Calculated results with some random noise added

When the first-neighbour pair formed by an interstitial H atom and an interstitial H atom in 2H-WSe2 (space group P63/mmc) is calculated with approximate HSE06, the (+2/0) level measured from the valence band maximum is 0.34 eV.